# ML estimates for materials that may not exist (not first-principles results)

Ag₁₃Sc₃ (space group No. 87) by ML-r²SCAN -> bare intraband plasma frequency ħω_p 3.8 eV